Rough figures, taken from calculations and perturbed at random.

In the case of aluminum replacing hafnium in HfZrO<sub>4</sub> (#7, ordered alloy) (remark: the host may rearrange around Al_Hf(+1)), the transition level above valence band (+1/0) from approximate DFT-HSE06 is about 0.5 eV.
If you need the transition level above valence band (0/-2) for a zirconium vacancy next to titanium replacing zirconium in monoclinic ZrO<sub>2</sub> (remark: the host may rearrange around Ti_Zr–v_Zr(0); the host may rearrange around Ti_Zr–v_Zr(-2); Ti_Zr–v_Zr can rearrange into a lower defect), approximate PBE0 gives 2.50 eV.
The transition level above valence band (0/-1) for an oxygen vacancy next to tantalum replacing hafnium in HfZrO<sub>4</sub> (#7, ordered alloy), according to approximate DFT-HSE06, is about 4.91 eV.
Method: approximate DFT-HSE06; property: transition level above valence band (0/-1); structure: a boron vacancy next to an arsenic antisite on the boron site in cubic BAs; value: 0.76 eV.
Note on Sr on Zr's site next to interstitial H in monoclinic ZrO2 (P21/c): transition level above valence band (-1/-3) with approximate DFT-r2SCAN is about 3.14 eV.
Going by approximate DFT-HSE06, the transition level above valence band (0/-2) for interstitial hydrogen next to aluminum replacing silicon in sinoite (Si<sub>2</sub>N<sub>2</sub>O) should be about 4.5 eV.
Note on the antimony–vacancy pair (E center) in Si-I: transition level above valence band (0/-1) with approximate DFT-r2SCAN is 0.17 eV.
Our approximate DFT-r2SCAN estimate of the transition level above valence band (0/-1) for copper replacing gallium in zinc-blende GaAs is 0.36 eV.
